Te$_{18}$H$_{20}$CaN$_{6}$O$_{14}$ (P$\bar{1}$, triclinic) by ML-r²SCAN+rVV10 -> predicted E$_{g}$ 1.4 eV